Machine-learning estimates, not calculations

beta-Ga2O3 [C2/m], complex of Zr on the Ga sublattice and a single W atom replacing Ga at nearest-neighbour separation by surrogate HSE06 (remark: shallow levels aren't counted) => ε(+3/+2) referenced to the valence band edge 2.04 eV